Surrogate-model predictions

| compound | theory | remark | work of separation [J/m²] |
|---|---|---|---|
| orthorhombic HfSi (001)/cubic RuAl (110) interface | estimated r2SCAN+rVV10 | - | 3.74 |
| Fm-3m Rh(111) on P-421c Pd4Se(100) | estimated r2SCAN+rVV10 | - | 3.57 |
| face-centered cubic Au (110)/trigonal GaAsO<sub>4</sub> (01-12) interface | estimated r2SCAN+rVV10 | this method failed a lab check: work of separation | 0.79 |
| cubic RuAl (100)/half-Heusler DyNiSb (100) interface | estimated r2SCAN+rVV10 | this method failed a lab check: work of separation | 3.69 |